1. CeO2(110) with a Cu(111) overlayer: ML-r2SCAN+rVV10 with HSE06 band edges electron barrier height 0.94 eV
2. In(101) on LaScO3(010) (orthorhombic perovskite structure): ML-r2SCAN+rVV10 with HSE06 band edges electron barrier height 2.49 eV
3. CoAl(110) on LaPO4(010) (monazite structure): ML-r2SCAN+rVV10 with HSE06 band edges electron barrier height 3.47 eV
4. Pb(111) on KCl(110) (rock salt structure): ML-r2SCAN+rVV10 with HSE06 band edges electron barrier height 2.77 eV